Read every value below as a machine-learned estimate of what the stated method would give, not as a calculation or measurement. Some random noise has been added.

Modelling the nearest-neighbour configuration of interstitial Fe and a single Sc interstitial in bixbyite Sc2O3 with surrogate HSE06, one finds that the binding energy (drop in energy from two distant neutral defects to one neutral pair) is about -0.4 eV.
In this work, the pair binding energy for the nearest-neighbour pair of substitutional As on the Se site and Te occupying one Se site in monolayer MoSe2 (remark: all defects neutral) at the surrogate HSE06 level is about 0.2 eV.
For a pair of adjacent defects in ZrSiO4 (I41/amd) comprising a single Na interstitial and the Si vacancy, the surrogate HSE06 neutral binding energy (referenced to the two isolated neutral defects, positive if pairing is favoured) is 7.1 eV.
Surrogate HSE06 | monolayer MoTe2 containing the F-on-Mo substitution and F on the Mo sublattice as nearest neighbours (remark: all defects neutral) | defect-pair binding energy | 1.6 eV
We consider B on the In sublattice with a single Sn atom replacing In as its nearest neighbour in zinc-blende InP (remark: all defects neutral), for which the surrogate HSE06 binding energy is 0.42 eV.
